Machine-learning estimates, not calculations

Calculations on B on Zr's site next to interstitial O in Hf0.5Zr0.5O2 in hafnia's polar orthorhombic form, with Hf and Zr in alternate (001) planes with estimated HSE06 yield a binding energy with the Fermi level at the host's own trapped hole's level of 1.06 eV. With estimated HSE06, we obtain for the As_N-Re_Ga pair in wurtzite GaN a neutral binding energy of 0.59 eV. Calculations on silicon in place of one zirconium atom beside substitutional indium on the zirconium sublattice in monoclinic ZrO2 with surrogate HSE06 yield a complex binding energy for total charge -2 of 0.12 eV. Calculations on a silicon interstitial beside gold at a silicon site in 4H-SiC (P63mc) with estimated HSE06 yield a pair binding energy (Au_Si(-2) + Si_i(0) → Au_Si–Si_i(-2)) of 2.94 eV. With estimated HSE06, we obtain for a nearest-neighbor pair of a Zr atom occupying a Si site and I on the N site in β-Si3N4 (P63/m) a binding energy of the -2 complex of 1.49 eV. Calculations on a nearest-neighbor pair of a H_i interstitial and Mn substituting for Zn in zinc-blende ZnSe (F-43m) with ML-estimated HSE06 yield a binding energy for Mn_Zn(-1) + H_i(+1) → Mn_Zn–H_i(0) of 1.09 eV. Calculations on one Ga atom in an interstitial position with one B atom in place of a host Ga atom as its nearest neighbour in β-Ga2O3 (C2/m) with ML-estimated HSE06 yield a binding energy (attraction positive) for B_Ga(0) + Ga_i(+1) → B_Ga–Ga_i(+1) of 1.97 eV. Calculations on As on Hf's site next to W on Hf's site in polar orthorhombic HfO2 with ML-HSE06 yield a binding energy (positive if they attract) (As_Hf(+1) + W_Hf(+1) → As_Hf–W_Hf(+2)) of 0.22 eV.